Output of a DFT surrogate for real and hypothetical materials

[ML-r²SCAN] Li₅AgIn₄Al₂Te₁₂ (C2, monoclinic): mean κ_lat at 300 K with no phonon–isotope scattering (r2SCAN phonon BTE) = 2.28 W/m·K